Estimated by a model fitted to DFT

Formula & Theory & Work of separation [J/m2] \\
\hline
tetragonal Ta2Ni(110)/hexagonal WC(10-10) & surrogate r2SCAN+rVV10 & 5.9 \\